Surrogate-model predictions

Within ML-r2SCAN+rVV10, the Al (100)/YB2 (11-20) interface is found to have an interfacial work of separation of 2.35 J/m².
Im-3m Ta(110) on I4/mmm Sr4P2O(101) was studied in ML-r2SCAN+rVV10 (remark: this method failed a lab check: work of separation), where its interfacial work of separation equals 1.8 J/m².
Within ML-r2SCAN+rVV10, the Fe3C (010)/NbGa3 (101) interface is found to have an interfacial work of separation of 3.97 J/m².
Within ML-r2SCAN+rVV10, the interface between Pt3Sn (111) and TaN-terminated tungsten carbide-type TaN (10−11) (remark: this method has passed no lab check, and failed one on pairs that react) is found to have an interfacial work of separation of 2.84 J/m².
Within ML-r2SCAN+rVV10, the Pt2Ge3 (100)/SrNb4O6 (001) interface is found to have an interfacial work of separation of 1.46 J/m².
Fm-3m Rh(100) on Pm-3m Ti3AlN(100) was studied in ML-r2SCAN+rVV10, where its interfacial work of separation equals 5.24 J/m².
the interface between Nb (110) and Sn-terminated SrSnO3 (010) was studied in ML-r2SCAN+rVV10 (remark: this method failed a lab check: a work of adhesion's change between two substrates), where its interfacial work of separation equals 4.11 J/m².
the NbRh3 (111)/La2O2Se (0001) interface was studied in ML-r2SCAN+rVV10 (remark: this method failed a lab check: work of separation), where its interfacial work of separation equals 1.68 J/m².
Within ML-r2SCAN+rVV10, the cubic HfO2 (110)/GaSb (110) interface is found to have an interfacial work of separation of 0.96 J/m².
the interface between Zn (0001) and Nb2C (01−12) was studied in ML-r2SCAN+rVV10 (remark: this method has passed no lab check, and failed one on pairs that react), where its interfacial work of separation equals 2.85 J/m².
the interface between CoAl (110) and MgGa2O4 (001) was studied in ML-r2SCAN+rVV10 (remark: this method failed a lab check: a work of adhesion's change between two substrates), where its interfacial work of separation equals 0.94 J/m².
Within ML-r2SCAN+rVV10, the TaC (100)/Co2Si (100) interface is found to have an interfacial work of separation of 4.41 J/m².
Within ML-r2SCAN+rVV10, the Hf5Te4 (100)/Pd4Se (100) interface is found to have an interfacial work of separation of 2.45 J/m².
Within ML-r2SCAN+rVV10, the RuAl (110)/SrCN2 (11-20) interface (remark: this method failed a lab check: work of separation) is found to have an interfacial work of separation of 0.87 J/m².
Within ML-r2SCAN+rVV10, the KCuO2 (110)/YCuS2 (100) interface is found to have an interfacial work of separation of 0.94 J/m².
Within ML-r2SCAN+rVV10, Immm CsO(011) on R-3m CdCN2(11-20) is found to have an interfacial work of separation of 0.32 J/m².
P63/mmc Zr(0001) on Pm-3m FeCo(110) was studied in ML-r2SCAN+rVV10, where its interfacial work of separation equals 4.49 J/m².
Within ML-r2SCAN+rVV10, P63/mmc MoSe2(0001) on P-421m AgYTe2(100) is found to have an interfacial work of separation of 0.21 J/m².
Within ML-r2SCAN+rVV10, the Pt3Si (110)/cubic ZrO2 (111) interface (remark: this method failed a lab check: work of separation) is found to have an interfacial work of separation of 1.17 J/m².
the Co2B (101)/Ti (0001) interface was studied in ML-r2SCAN+rVV10, where its interfacial work of separation equals 5.76 J/m².
Within ML-r2SCAN+rVV10, P63/mcm Zr5Si3(0001) on P-6m2 LiPd(0001) is found to have an interfacial work of separation of 3.55 J/m².
the TiSe (10-10)/HfGe2 (001) interface was studied in ML-r2SCAN+rVV10, where its interfacial work of separation equals 1.26 J/m².
the MnIr (101)/hexagonal MoTe2 (0001) interface was studied in ML-r2SCAN+rVV10 (remark: this method failed a lab check: work of separation), where its interfacial work of separation equals 1.19 J/m².
Within ML-r2SCAN+rVV10, the Na (110)/FeAs2 (101) interface (remark: this method failed a lab check: work of separation) is found to have an interfacial work of separation of 1.31 J/m².